Within ML-HSE06, glassy 64.6Al2O3-12.4La2O3-14.2MgO-8.8SiO2 (mol%) (remark: a learned potential made the glass) is found to have an estimated band gap including tail states of 5.28 eV. Within ML-r²SCAN+D3, amorphous As₀.₂Sb₀.₃₁S₀.₄₉ (remark: a learned potential made the glass) is found to have an estimated band gap excluding tail states of 1.66 eV. amorphous Ga9Se91 was studied in ML-HSE06 (remark: a learned potential made the glass), where its estimated band gap excluding tail states equals 1.97 eV. Within ML-HSE06, amorphous Ge₀.₂₉Sb₀.₀₆Se₀.₁₁S₀.₅₄ (remark: a learned potential made the glass) is found to have an estimated band gap excluding tail states of 2.79 eV. amorphous Al₀.₅₆Ta₀.₃Si₀.₁₄O₁.₈₇ was studied in ML-r2SCAN (remark: a learned potential made the glass), where its estimated band gap including tail states equals 3.85 eV. amorphous As31Si6Se38Te25 was studied in ML-r²SCAN+D3 (remark: a learned potential made the glass), where its estimated band gap excluding tail states equals 1.42 eV. amorphous GaLaOxNy (Ga:La = 73:27, O:N = 88:12) was studied in ML-HSE06 (remark: a learned potential made the glass), where its estimated band gap including tail states equals 3.89 eV. Within ML-r²SCAN+D3, amorphous Ge25Si6S69 (remark: a learned potential made the glass) is found to have an estimated band gap excluding tail states of 2.44 eV. amorphous Sc₀.₀₈As₀.₃₇Se₀.₅₅ was studied in ML-HSE06 (remark: a learned potential made the glass), where its estimated band gap excluding tail states equals 2.19 eV. amorphous As89Sr11 oxynitride with 17% N was studied in ML-r2SCAN (remark: a learned potential made the glass), where its estimated band gap including tail states equals 2.65 eV. Within ML-HSE06, amorphous Si72Al22Y6 oxide (remark: a learned potential made the glass) is found to have an estimated band gap including tail states of 5.95 eV. amorphous Ge₀.₂As₀.₄₉Te₀.₁₂Se₀.₁₉ was studied in ML-r²SCAN+D3 (remark: a learned potential made the glass), where its estimated band gap excluding tail states equals 1.26 eV. Within ML-HSE06, amorphous SiScSrOxNy (Si:Sc:Sr = 37:34:29, O:N = 78:22) (remark: a learned potential made the glass) is found to have an estimated band gap including tail states of 4.12 eV. amorphous Ge₀.₀₆Te₀.₉₄ was studied in ML-r²SCAN+D3 (remark: a learned potential made the glass), where its estimated band gap excluding tail states equals 0.85 eV. Within ML-HSE06, amorphous TeLaYOxNy (Te:La:Y = 65:23:12, O:N = 64:36) (remark: a learned potential made the glass) is found to have an estimated band gap including tail states of 2.93 eV. amorphous Ge₀.₄₅Se₀.₅₅ was studied in ML-r²SCAN+D3 (remark: a learned potential made the glass), where its estimated band gap excluding tail states equals 1.60 eV.